Machine-learning estimates, not calculations

surrogate r2SCAN+rVV10 gives Fm$\bar{3}$m KBr (100) covered by Pm$\bar{3}$m LuMg (100) (remark: this method failed a lab check: work of separation) a work of separation of 0.35 J/m2.
surrogate r2SCAN+rVV10 predicts that Pnnm RuSb$_2$ (110) covered by F$\bar{4}$3m LiZnP (110) has a work of separation of 0.69 J/m2.
surrogate r2SCAN+rVV10 predicts that P63/mmc Er(0001) on Fm-3m Pt(110) has a work of separation of 5.67 J/m2.
surrogate r2SCAN+rVV10 predicts that P4/mmm CoPt (100) covered by P4$_2$/mnm RuO$_2$ (110) has a work of separation of 2.46 J/m2.
surrogate r2SCAN+rVV10 gives Pm$\bar{3}$m ScRh$_3$ (110) covered by Pm$\bar{3}$m PrHg (111) a work of separation of 3.54 J/m2.
surrogate r2SCAN+rVV10 predicts that P6$_3$/mmc Pt$_2$Si$_3$ (0001) covered by Pm$\bar{3}$m HoRh (100) has a work of separation of 4.34 J/m2.
surrogate r2SCAN+rVV10 predicts that Cmcm TaB(111) on I-42d ZnGeAs2(100) (remark: this method failed a lab check: work of separation) has a work of separation of 2.2 J/m2.
surrogate r2SCAN+rVV10 gives a Hf (0001)/brookite-structured TiO$_2$ (110) stack (remark: this method failed a lab check: a work of adhesion's change between two substrates) a work of separation of 2.91 J/m2.